1. C21H17ClFN3O2 (P1): ML-r2SCAN+rVV10 energy difference between the first and second conduction bands 0.1 eV
2. Y2TiIn4P3 (P-4m2): ML-r²SCAN transverse sound velocity 2.2 km/s
3. MgAl2SnS2 (P21/c): ML-r2SCAN+rVV10 shifted to the HSE06 gap refractive index n in the crystallographic c direction at λ = 589 nm 3.5
4. hexagonal NbAu2(11-20) deposited on PtSrO2(01-12) [R-3m], fit 2: ML-r2SCAN+rVV10 ΔΦ (film relative to the substrate) 1.2 eV